Machine-learning estimates, not calculations

I4/mmm Ba2HfS4 (001) deposited on R-3c ScBO3 (10-14) by ML-estimated r2SCAN+rVV10 -> work of interfacial separation 0.77 J/m²
Fd-3m ZrMo2 (100) deposited on R-3m RbLaO2 (10-14) by ML-estimated r2SCAN+rVV10 (remark: this method failed a lab check: work of separation) -> work of interfacial separation 1.46 J/m²
Pnnm NiSb2(101) on R3m RbIO3(11-20) by ML-estimated r2SCAN+rVV10 (remark: this method failed a lab check: work of separation) -> work of interfacial separation 0.37 J/m²
P63mc ZnO(11-20) on P-4m2 AlGaAs2(100) [zincblende (110)] by ML-estimated r2SCAN+rVV10 -> work of interfacial separation 1.31 J/m²